Estimates, from a fitted model

Columns: ML-estimated band gap [eV]; ML-estimated polycrystalline bulk modulus [gigapascals]
GeKP: 1.27 39.7
copper indium gallium selenide CuIn0.7Ga0.3Se2: 1.15 59
gallium gold oxide Ga1.92Au0.08O3: 4.34 190
rubidium cobalt platinum iodide Rb2Co0.1Pt0.9I6: 1.27 14.8
Sn0.94Ge0.06Te: 0.24 37.7
zinc nickel oxide Zn0.86Ni0.14O: 3.39 149
Cd4Si0.7Ge0.3Se6Co0.005: 1.94 40.9
CsCuSe3Si: 2.19 21.4
Ge3In4Li6Sc6Se24: 1.88 38.1
Ba3Hf2Ti0.99Ge0.01O9: 3.59 157
strontium sodium indium sulfide Sr4NaIn5S12: 2.78 47.4
Br19Cs11I2SeZn3: 2.87 11.3
H8S2Cl2SeC2O4: 4.26 11.1
La1.98Eu0.02SO2: 4.51 101
Ba2CuO6Se: 2.58 75
La3InGe0.485Si0.015S7: 2.57 59
BiI0.2Br0.8: 0.24 20.1
Ce2NiO6: 1.86 170
SrNdClO2: 4.94 78
cobalt iron chromium oxide Co0.75Fe0.25Cr2O4 [Fd-3m]: 2.62 201
niobium beryllium oxide Nb2BeO6: 3.65 176
Te2GaCu0.95Zn0.05: 1.28 51
Sr2ZnMo0.95Re0.05O6: 2.57 140
Os0.7Te0.3C4O4: 3.20 16.8